Predictions of a model fitted to DFT for known or invented materials.

* C (P63/mmc, #194), dilute substitutional F (F_C): ML-r2SCAN+rVV10 dissolution energy from the elemental solute 4.60 eV
* Rh(111) on Sr2TiO4(001) (K2NiF4 structure): ML-r2SCAN+rVV10 with HSE06 band edges n-type SBH 1.08 eV
* CdC8O4F4·4H2O (P-1, #2): ML-DFT-HSE06 high-frequency dielectric constant ε_∞ 2.50
* Ni5Cu4 (I4/mmm): ML-DFT-r2SCAN E_form 0.06 eV per atom